Crystal, Space group, Theory, Remark, Minimum lattice thermal conductivity [W/(m K)]
CdMg2Se4Zn, "I-42m, No. 121", ML-r²SCAN+rVV10, -, 0.534
Ac4In3Ag3AsSe9, Cmcm, ML-r²SCAN+rVV10, "probably metallic, and in good metals electrons carry most of the heat", 0.452